To the reader: each result here is what a machine-learned model estimates the named functional would give, not a calculation or measurement. Some random noise has been added.

Q: What is the surrogate HSE06 binding energy (cost of moving the two defects far apart, all species neutral) for a single Cu interstitial adjacent to Bi on the O sublattice in LaAlO3 (R-3c)? A: about 3.31 eV.
With surrogate HSE06, the defect binding energy (pair and separate parts all uncharged, positive means bound) for substitutional Zr on the W site as a nearest neighbour of substitutional Al on the W site in monolayer WS2 is about 1.1 eV.
The surrogate HSE06 result for the neutral-pair binding energy of the nearest-neighbour pair of a single As atom replacing O and the Te_O substitutional defect in La2O3 (P-3m1) is -0.4 eV.
Estimated pair binding energy (neutral charge states, negative if unbound) for a complex of H at a site normally held by O and Si substituting for O at nearest-neighbour separation in Y2O3 (Ia-3) (surrogate HSE06): 0.95 eV.
Turning to Fe at an interstitial site paired with the Na-on-Be substitution at nearest-neighbour distance in wurtzite BeO, the surrogate HSE06 pair binding energy (neutral charge states, negative if unbound) amounts to about 7.53 eV.
Entry for C with one B atom in an interstitial position sitting right next to substitutional Bi on the C site: surrogate HSE06 defect-pair binding energy (all species neutral, positive for attraction) = 2.09 eV.
